Crystal, Symmetry, Theory, Remark, Estimated energy band gap [eV]
K3PrTe3, P21/m, ML-HSE06, 4f levels left out, 2.20
ScTa₃₆Si₁₇N₁₈, P6̄m2, ML-r2SCAN, -, 0.00